# Properties predicted by machine learning for materials that may not exist (not calculations)

NaAgO3 [R3c] by ML-r²SCAN (remark: without LO-TO splitting) => top zone-centre optical mode 712 cm^-1
(H3O)Cl·5H2O [Pbcm] by ML-r²SCAN (remark: without LO-TO splitting) => top zone-centre optical mode 3736 cm^-1
Ti4FeCl6 [Pbam] by ML-r²SCAN (remark: without LO-TO splitting) => top zone-centre optical mode 369 cm^-1
CuAsO2 [P-1] by ML-HSE (remark: without LO-TO splitting) => top zone-centre optical mode 789 cm^-1